Crystal, Space group, System, Functional, Remark, Result
PtS, P42/mmc, "Si on S's site, in the growth that favours it most", ML-r2SCAN with HSE06 band edges, further charges may be stable, defect formation energy at mid-gap 2.32 eV
HfAl₂NiO₆, R3, Al self-interstitial, "an ML model of the study of a defect (r2SCAN, against HSE06's band edges)", further charges may be stable, "defect formation energy E_f (EF at midgap, most favorable chemical potentials) 3.33 eV"
hafnium trisulphide (HfS₃), P2₁/m, "substitutional Cl impurity at the S site, Δμ at the growth limit of lowest defect ΔHf", ML-r2SCAN+rVV10 with HSE06 band edges, further charges may be stable, defect formation energy at mid-gap 0.74 eV
Al₂Sr₃Ge₃O₁₂, Ia3̄d, interstitial Ga atom, "an ML model of the study of a defect (r2SCAN, against HSE06's band edges)", further charges may be stable, "defect formation energy E_f (EF at midgap, most favorable chemical potentials) 3.41 eV"
InAl3P4, P-43m, "Ce on In's site, in the growth that favours it most", ML-r2SCAN with HSE06 band edges, further charges may be stable, defect formation energy at mid-gap 2.64 eV
InGa2AlO6, C2/c, interstitial Zn, "an ML model of the study of a defect (r2SCAN, against HSE06's band edges)", further charges may be stable, "defect formation energy E_f (EF at midgap, most favorable chemical potentials) 0.98 eV"
BAl₃O₆, R3̄, "B antisite on the Al site, Δμ at the growth limit of lowest defect ΔHf", ML-r2SCAN with HSE06 band edges, further charges may be stable, defect formation energy at mid-gap 2.76 eV
CaNaP, P6̄2m, "P antisite on the Ca site, Δμ at the growth limit of lowest defect ΔHf", ML-r2SCAN+rVV10 with HSE06 band edges, further charges may be stable, defect formation energy at mid-gap 2.34 eV
ordered BSe₀.₅S₀.₅, R3m, substitutional Ta impurity at the B site, "an ML model of the study of a defect (r2SCAN+rVV10, against HSE06's band edges)", further charges may be stable, "defect formation energy E_f (EF at midgap, most favorable chemical potentials) 4.76 eV"
AlInCu₂Te₄, I4̄, substitutional Mg impurity at the In site, "an ML model of the study of a defect (r2SCAN+rVV10, against HSE06's band edges)", further charges may be stable, "defect formation energy E_f (EF at midgap, most favorable chemical potentials) -0.12 eV"
DyCsS₂, R3̄m, "substitutional P impurity at the S site, Δμ at the growth limit of lowest defect ΔHf", ML-r2SCAN+rVV10 with HSE06 band edges, further charges may be stable, defect formation energy at mid-gap 1.46 eV
Ca2TeF2, I4/mmm, "N on F's site, in the growth that favours it most", ML-r2SCAN with HSE06 band edges, further charges may be stable, defect formation energy at mid-gap 1.05 eV